Estimates, from a fitted model

Columns: ML-estimated band gap E_g [eV]; ML-estimated bulk modulus [GPa]
Pb₀.₄Ca₀.₃Sr₀.₃W₀.₂₅Mo₀.₇₅O₄: 3.51 73
YbRhO₃: 1.72 198
Tb₀.₉₅Er₀.₀₅H₃O₃: 5.45 74
Gd₁.₈₅Y₀.₁₅FeCrO₆: 1.96 183
Sr₀.₉₉₈₈Eu₀.₀₀₁₃H₀.₄₆F₁.₅₄: 6.86 62
EuY2Pb6C2O14: 2.71 57
K₂NbAgSe₄: 2.15 17.9
Bi₀.₈₅Sn₀.₁₅I₃: 1.53 11.6
W₀.₂Mo₀.₈Se₂: 1.54 47.1
Rb₆Ho₂₁O₃₄F: 5.39 117
MnNd₂O₄: 2.90 136
MnBr₁.₉₂Cl₀.₀₈ (P3̄m1): 4.97 19.9
RbH₃S₂O₆: 6.59 15.3
Sn₃SbN₄F₃ (R3): 2.44 70
La3WCl1.2Br1.8O6 (P63/m): 3.67 86
YNaGeS₄: 3.08 35.8
Ge₀.₉₇Ti₀.₀₃O₂: 4.62 98
Cs₂Sn₀.₉₅In₀.₀₅I₅.₈₉: 1.24 10.4
Ag₃SbO₄: 1.43 92
Li₃DyCl₆ (P2₁/c): 6.66 27.0
CdF₆Tl₄: 3.90 29.2
SiGe0.05Ir0.95Se: 1.15 162
Cu0.8O0.2NbN2: 1.17 204
MgTi₂(AsO₅)₂: 3.24 103